Machine-learning estimates for materials that may not exist

Crystal & Symmetry & Theory & Birefringence Δn at long wavelengths \\
\hline
C$_{14}$H$_{18}$BrPO$_{3}$ & P-1, #2 & ML-r²SCAN+rVV10 shifted to the HSE06 gap & 0.185 \\
Al$_{2}$UO$_{6}$ & P-31m, #162 & ML-r²SCAN+U shifted to the HSE06 gap & 0.034 \\